Surrogate-model predictions

ML-estimated r2SCAN+rVV10 gives Nb3Se4(10-10) on a Pb2OClF(001) substrate (remark: this method failed a lab check: work of separation) an interfacial work of separation of 0.78 J/m2.
ML-estimated r2SCAN+rVV10 gives V3B2(201) on an InGaP2(112) [zincblende (110)] substrate (remark: this method failed a lab check: work of separation) an interfacial work of separation of 2.61 J/m2.
ML-estimated r2SCAN+rVV10 gives Ca4P2O(110) on a Nd2O2Se(01-11) substrate an interfacial work of separation of 0.8 J/m2.
ML-estimated r2SCAN+rVV10 gives SiO2(001) (I-42d) on a HoN(100) substrate an interfacial work of separation of 2.81 J/m2.
ML-estimated r2SCAN+rVV10 predicts that I4/mmm In(101) on Fm-3m SrF2(110) (remark: this method failed a lab check: work of separation) has an interfacial work of separation of 0.36 J/m2.
ML-estimated r2SCAN+rVV10 predicts that Ta2AlC(0001) on a Co2MnSn(110) substrate has an interfacial work of separation of 4.73 J/m2.
ML-estimated r2SCAN+rVV10 gives Nb3Sn(100) on a LaRh2(100) substrate an interfacial work of separation of 4.3 J/m2.
ML-estimated r2SCAN+rVV10 predicts that Fm-3m CaF2(110) on Fd-3m Si(111) has an interfacial work of separation of 0.66 J/m2.
ML-estimated r2SCAN+rVV10 predicts that CrB4(101) on a BaO2(001) substrate (remark: this method failed a lab check: work of separation) has an interfacial work of separation of 3.9 J/m2.
ML-estimated r2SCAN+rVV10 predicts that TiRu(110) on a RhSi(110) substrate has an interfacial work of separation of 3.93 J/m2.
ML-estimated r2SCAN+rVV10 predicts that I4/mmm Mn3Ga(001) on Fd-3m LiGa(111) has an interfacial work of separation of 1.94 J/m2.
ML-estimated r2SCAN+rVV10 predicts that Im-3m Na(111) on Fd-3m LiZn(111) has an interfacial work of separation of 0.66 J/m2.
ML-estimated r2SCAN+rVV10 predicts that Co2B(101) on a Hf5Ge3(0001) substrate has an interfacial work of separation of 3.72 J/m2.
ML-estimated r2SCAN+rVV10 predicts that Co(0001) in contact with K2NiF4-structured Sr2TiO4(001) (remark: this method failed a lab check: a work of adhesion's change between two substrates) has an interfacial work of separation of 1.06 J/m2.
ML-estimated r2SCAN+rVV10 predicts that TaAs(103) on a BeTe(110) substrate (remark: this method failed a lab check: work of separation) has an interfacial work of separation of 0.33 J/m2.
ML-estimated r2SCAN+rVV10 predicts that Ti(0001) on CaMoO4(112) (scheelite structure) (remark: this method failed a lab check: a work of adhesion's change between two substrates) has an interfacial work of separation of 3.21 J/m2.
ML-estimated r2SCAN+rVV10 predicts that MoP(10-11) on a Ti2AlN(0001) substrate has an interfacial work of separation of 4.87 J/m2.
ML-estimated r2SCAN+rVV10 gives SrBiO3(010) on a RbLuSe2(10-14) substrate an interfacial work of separation of 0.95 J/m2.
ML-estimated r2SCAN+rVV10 gives Pm-3m NbO(100) on Pm-3n Mo3Si(100) an interfacial work of separation of 4.28 J/m2.
ML-estimated r2SCAN+rVV10 gives BaAg2(011) on a NbP(001) substrate an interfacial work of separation of 1.91 J/m2.
ML-estimated r2SCAN+rVV10 gives ZrTe(11-20) on an α-W(110) substrate an interfacial work of separation of 2.61 J/m2.
ML-estimated r2SCAN+rVV10 predicts that WC(10-10) on a ZrRu(100) substrate has an interfacial work of separation of 5.15 J/m2.
ML-estimated r2SCAN+rVV10 predicts that CoSn2(110) on an YB12(110) substrate has an interfacial work of separation of 2.44 J/m2.
ML-estimated r2SCAN+rVV10 predicts that HoTe(100) on a Ta3AlC2(0001) substrate has an interfacial work of separation of 2.24 J/m2.
ML-estimated r2SCAN+rVV10 predicts that RbLuO2(10-14) on a SrMg2As2(0001) substrate has an interfacial work of separation of 0.85 J/m2.
ML-estimated r2SCAN+rVV10 gives La(001) in contact with TiO2(101) (anatase type) (remark: this method failed a lab check: a work of adhesion's change between two substrates) an interfacial work of separation of 2.08 J/m2.
ML-estimated r2SCAN+rVV10 predicts that Fm-3m Li2S(111) on I-42d CuBS2(110) has an interfacial work of separation of 0.37 J/m2.
ML-estimated r2SCAN+rVV10 gives I4/mcm CuAl2(211) on Cmcm CaAg(010) an interfacial work of separation of 1.75 J/m2.
ML-estimated r2SCAN+rVV10 gives R-3 SbI3(10-11) on P-421m AgYTe2(001) an interfacial work of separation of 0.32 J/m2.
ML-estimated r2SCAN+rVV10 gives Fdd2 PtF4(100) on Pnma K2SO4(100) an interfacial work of separation of 1.05 J/m2.
ML-estimated r2SCAN+rVV10 gives Zr(10-11) on a LaZn(100) substrate an interfacial work of separation of 2.77 J/m2.
ML-estimated r2SCAN+rVV10 gives PtSn2(110) on a ScGe(010) substrate an interfacial work of separation of 1.6 J/m2.